Surrogate-model predictions (not first-principles results)

With ML-r2SCAN+rVV10, we obtain for Al5Se8 (R-3m) a Drude plasma energy ħΩ_p of 1.97 eV.
With ML-r²SCAN, we obtain for Pt$_{3}$Cu$_{3}$In$_{2}$ (#47) a Drude plasma energy ħΩ_p of 5.20 eV.